Predictions of a model fitted to DFT for possibly hypothetical materials

Within ML-DFT-r2SCAN, Zn4La2GeP3 in P-4m2 is found to have an average sound speed v_avg of 2.71 km/s.